Provenance: each value below was estimated by a machine-learned model emulating the named method, and none was calculated or measured. Some random noise has been added.

For the Ta-Te pair (Ta_i–Te_Ge) in α-germanium, we find the ML-predicted HSE06 hybrid DFT pairing energy (neutral defects, positive if bound) to be 1.17 eV.
Next is Se on Ge's site next to Y on Ge's site in zinc-blende SiGe (F-43m, an ordered alloy), where ML-predicted HSE06 hybrid DFT puts the binding energy for neutral pair from neutral constituents (isolated defects minus complex) at 1.8 eV.
For the binding energy Eb for neutral pair from neutral constituents (isolated defects minus complex) of the O_{Ge}–S_{Si} center in zinc-blende Si0.5Ge0.5 (ordered alloy), ML-predicted HSE06 hybrid DFT yields 2.1 eV.
Note that the ML-predicted HSE06 hybrid DFT interstitial detachment energy (cost of moving the added interstitial far from the cluster, all species neutral) for diamond-cubic Ge containing an interstitial manganese atom attached to the dopant-decorated vacancy Al2V is about 2.8 eV.
Going by ML-predicted HSE06 hybrid DFT, the binding energy E_b (neutral pair from neutral constituents, > 0 is attractive) for Si on Ge's site next to interstitial Ru in diamond-cubic Ge (Fd-3m) should be 0.3 eV.
In the case of the Ga(Si)–Pt(Si) pair in diamond cubic Si (#227), the pairing energy (neutral defects, isolated defects minus complex) from ML-predicted HSE06 hybrid DFT is 0.39 eV.
The total binding energy that ML-predicted HSE06 hybrid DFT assigns to a single MgSn2V defect in diamond cubic Si (Fd-3m) (remark: all defects neutral) is about 3.5 eV.
As for B in an interstitial position next to substitutional S in Si-I, the binding energy (positive if they attract) (between neutral defects) with ML-predicted HSE06 hybrid DFT comes out at 2.8 eV.
ML-predicted HSE06 hybrid DFT puts the pairing energy (positive = bound) for neutral defects for Ga replacing Ge next to H replacing Si (GaGe–HSi) in zinc blende Si0.5Ge0.5 (atomically ordered alloy) at about 0.8 eV.
In this work, the binding energy (positive if they attract) (between neutral defects) for Li on Si's site next to interstitial Li in zinc-blende SiGe (F-43m, an ordered alloy) at the ML-predicted HSE06 hybrid DFT level is about 1.72 eV.
For reference, the ML-predicted HSE06 hybrid DFT binding energy of the complex for neutral pair from neutral constituents (positive = bound) for the Mg–La complex (MgGe–LaGe) in zinc blende Si₀.₅Ge₀.₅ (compositionally ordered alloy) is 1.3 eV.
Q: What is the ML-predicted HSE06 hybrid DFT binding energy (positive if bound) for neutral pair from neutral constituents for the (N_i–N_Ge) defect complex in α-Ge? A: 2.3 eV.
For the E$_{bind}$ (energy cost of separating the pair) for neutral defects for substitutional palladium next to substitutional gold in silicon (Si), the ML-predicted HSE06 hybrid DFT value is 0.94 eV.
For substitutional palladium on the germanium site complexed with substitutional vanadium on the germanium site in zinc-blende Si0.5Ge0.5 (ordered alloy), the ML-predicted HSE06 hybrid DFT binding energy (positive if they attract) (between neutral defects) is 1.33 eV.
